{"compound": "monoclinic Ba6CdSn3As8", "space_group": "C2/m, No. 12", "method": "ML-r2SCAN and r2SCAN+rVV10", "static εr": 21}
{"compound": "monoclinic SrCuCSe3", "space_group": "P2_1, No. 4", "method": "ML-HSE06", "static εr": 10}
{"compound": "monoclinic NaYSc3Be3Ag3S11", "space_group": "C2, No. 5", "method": "ML-r2SCAN", "static εr": 15}
{"compound": "rhombohedral InAl(CoO3)2", "space_group": "R-3, No. 148", "method": "ML-r2SCAN", "static εr": 11}